Estimates for ideal, clean interfaces

With ML-r²SCAN+rVV10, we obtain for the AlTi4N3(0001) [P6_3/mmc]/Tm(0001) [P6_3/mmc] interface a work of separation of 3.3 J/m².
With ML-r²SCAN+rVV10, we obtain for the Fe(110) [Im-3m]/SnSe(010) [Cmcm] interface (remark: this method failed a lab check: work of separation) a work of separation of 1.7 J/m².
With ML-r²SCAN+rVV10, we obtain for Pm-3m TmIn3(110) on R-3m RbLaO2(0001) (remark: this method failed a lab check: work of separation) a work of separation of 0.4 J/m².
With ML-r²SCAN+rVV10, we obtain for the Pb(111) [Fm-3m]/LaMg3(111) [Fm-3m] interface a work of separation of 1.8 J/m².
Calculations on the SrZrN2(10-14) [R-3m]/AgYTe2(100) [P-42_1m] interface with ML-r²SCAN+rVV10 yield a work of separation of 0.5 J/m².
With ML-r²SCAN+rVV10, we obtain for V-terminated V3Si(001) (A15 type) with a Be(0001) overlayer (remark: this method has passed no lab check, and failed one on pairs that react) a work of separation of 3.2 J/m².
With ML-r²SCAN+rVV10, we obtain for the TiAl(101) [P4/mmm]/YSi2(10-10) [P6/mmm] interface a work of separation of 2.6 J/m².
With ML-r²SCAN+rVV10, we obtain for the YCu5(0001) [P6/mmm]/Ag(100) [Fm-3m] interface a work of separation of 2.5 J/m².
With ML-r²SCAN+rVV10, we obtain for the Ru5Si3(010) [Pbam]/Ag(111) [Fm-3m] interface a work of separation of 2.5 J/m².
With ML-r²SCAN+rVV10, we obtain for the TiO2(101) [I4_1/amd]/TlI(010) [Cmcm] interface a work of separation of 0.3 J/m².
With ML-r²SCAN+rVV10, we obtain for NbO(110) (niobium monoxide type) with a TiN(001) overlayer (remark: this method has passed no lab check, and failed one on pairs that react) a work of separation of 2.4 J/m².
Calculations on P4/nmm LaOF(100) on Cmc21 K2S3(100) with ML-r²SCAN+rVV10 yield a work of separation of 0.5 J/m².